Formula, Symmetry, System, Theory, Workfunction [eV]
La3Pd4Co7 intermetallic, C2/m, (0 1 0) surface, ML-r2SCAN+rVV10, 3.5
IrAg3 intermetallic, P4/nmm, (0 0 1) surface, ML-r²SCAN, 4.2
Mg2Pt5Te, Pbam, (201) surface, ML-r²SCAN, 4.6
Lu5CN4, R-3m, (10-11) surface, ML-r²SCAN, 3.2